formula, method, remark, result
NaSbO3/PbSnO3 on CaTiO3(001), an ML model of a dielectric-dependent hybrid+SOC, this method failed a lab check, valence band offset (NaSbO3 relative to PbSnO3) -1.65 eV
β-Ga2O3/β-Al1.25Ga0.75O3 on β-Al0.5In0.5GaO3(010), an ML model of a dielectric-dependent hybrid+SOC, this method failed a lab check, valence band offset (β-Ga2O3 relative to β-Al1.25Ga0.75O3) 0.09 eV
La0.5Bi0.5LuO3/YScO3 on LSAT(001), an ML model of a dielectric-dependent hybrid+SOC, this method failed a lab check, valence band offset (La0.5Bi0.5LuO3 relative to YScO3) 1.08 eV
SrTiO3–BaSnO3 heterointerface grown on PbZr0.5Ti0.5O3(001), an ML model of a dielectric-dependent hybrid+SOC, this method failed a lab check, valence band offset (SrTiO3 relative to BaSnO3) 0.94 eV
β-Al0.75In0.5Ga0.75O3–β-Al1.25In0.25Ga0.5O3 heterointerface grown on β-Al0.75Ga1.25O3(010), an ML model of a dielectric-dependent hybrid+SOC, this method failed a lab check, valence band offset (β-Al0.75In0.5Ga0.75O3 relative to β-Al1.25In0.25Ga0.5O3) 0.23 eV
SrZrO3/Ba0.5Ca0.5Zr0.25Hf0.75O3 on LaScO3(001), an ML model of a dielectric-dependent hybrid+SOC, this method failed a lab check, valence band offset (SrZrO3 relative to Ba0.5Ca0.5Zr0.25Hf0.75O3) 0.01 eV
PbSnO3/SrZr0.5Hf0.5O3 on NaSbO3(001), an ML model of a dielectric-dependent hybrid+SOC, this method failed a lab check, valence band offset (PbSnO3 relative to SrZr0.5Hf0.5O3) 0.97 eV
β-In0.25Ga1.75O3/β-Al1.25In0.5Ga0.25O3 on β-Al0.5Ga1.5O3(010), an ML model of a dielectric-dependent hybrid+SOC, this method failed a lab check, valence band offset (β-In0.25Ga1.75O3 relative to β-Al1.25In0.5Ga0.25O3) 0.11 eV
β-AlGaO3–β-(InxGa1−x)2O3 (x = 0.125) heterointerface grown on β-AlGaO3(−201), an ML model of a dielectric-dependent hybrid+SOC, this method failed a lab check, valence band offset (β-AlGaO3 relative to β-In0.25Ga1.75O3) -0.41 eV
Ca0.5Pb0.5SnO3/Na0.5Ag0.5SbO3 on LaAl0.5Ga0.5O3(001), an ML model of a dielectric-dependent hybrid+SOC, this method failed a lab check, valence band offset (Ca0.5Pb0.5SnO3 relative to Na0.5Ag0.5SbO3) 0.28 eV
KNbO3/AgSbO3 on SrTiO3(001), an ML model of a dielectric-dependent hybrid+SOC, this method failed a lab check, valence band offset (KNbO3 relative to AgSbO3) -0.66 eV
Ca0.5Pb0.5Hf0.5Ti0.5O3–SrZrO3 heterointerface grown on PbSnO3(001), an ML model of a dielectric-dependent hybrid+SOC, this method failed a lab check, valence band offset (Ca0.5Pb0.5Hf0.5Ti0.5O3 relative to SrZrO3) 1.59 eV
β-Ga2O3–β-Al0.75In0.5Ga0.75O3 heterointerface grown on β-In0.25Ga1.75O3(−201), an ML model of a dielectric-dependent hybrid+SOC, this method failed a lab check, valence band offset (β-Ga2O3 relative to β-Al0.75In0.5Ga0.75O3) -0.20 eV
CaZrO3–PbSnO3 heterointerface grown on SrTiO3(001), an ML model of a dielectric-dependent hybrid+SOC, this method failed a lab check, valence band offset (CaZrO3 relative to PbSnO3) -0.90 eV
PbTiO3–LaAlxGa1−xO3 (x = 0.5) heterointerface grown on SrTiO3(001), an ML model of a dielectric-dependent hybrid+SOC, this method failed a lab check, valence band offset (PbTiO3 relative to LaAl0.5Ga0.5O3) 1.22 eV
NaSbO3/PbSnO3 on YInO3(001), an ML model of a dielectric-dependent hybrid+SOC, this method failed a lab check, valence band offset (NaSbO3 relative to PbSnO3) -1.09 eV
BaZrO3–KNbO3 heterointerface grown on SrZr0.75Sn0.25O3(001), an ML model of a dielectric-dependent hybrid+SOC, this method failed a lab check, valence band offset (BaZrO3 relative to KNbO3) -0.59 eV
β-(AlxGa1−x)2O3 (x = 0.375)–β-(AlxGa1−x)2O3 (x = 0.625) heterointerface grown on β-In0.5Ga1.5O3(010), an ML model of a dielectric-dependent hybrid+SOC, this method failed a lab check, valence band offset (β-Al0.75Ga1.25O3 relative to β-Al1.25Ga0.75O3) 0.11 eV
SrZrxHf1−xO3 (x = 0.5)–Ba0.5Ca0.5Sn0.75Ti0.25O3 heterointerface grown on NdGaO3(001), an ML model of a dielectric-dependent hybrid+SOC, this method failed a lab check, valence band offset (SrZr0.5Hf0.5O3 relative to Ba0.5Ca0.5Sn0.75Ti0.25O3) 0.17 eV
Ba0.5Sr0.5TiO3/LaAlO3 on NdGaO3(001), an ML model of a dielectric-dependent hybrid+SOC, this method failed a lab check, valence band offset (Ba0.5Sr0.5TiO3 relative to LaAlO3) 0.29 eV
β-(AlxIn1−x)2O3 (x = 0.75)–β-AlGaO3 heterointerface grown on β-Al0.75In0.25GaO3(001), an ML model of a dielectric-dependent hybrid+SOC, this method failed a lab check, valence band offset (β-Al1.5In0.5O3 relative to β-AlGaO3) -0.14 eV
NaTaxSb1−xO3 (x = 0.5)–KTaO3 heterointerface grown on Ca0.5Pb0.5Zr0.5Ge0.5O3(001), an ML model of a dielectric-dependent hybrid+SOC, this method failed a lab check, valence band offset (NaTa0.5Sb0.5O3 relative to KTaO3) -0.34 eV
AgNbO3/BaGeO3 on NdGaO3(001), an ML model of a dielectric-dependent hybrid+SOC, this method failed a lab check, valence band offset (AgNbO3 relative to BaGeO3) 0.75 eV
SrHfO3–YAlxIn1−xO3 (x = 0.25) heterointerface grown on NdGaO3(001), an ML model of a dielectric-dependent hybrid+SOC, this method failed a lab check, valence band offset (SrHfO3 relative to YAl0.25In0.75O3) -0.58 eV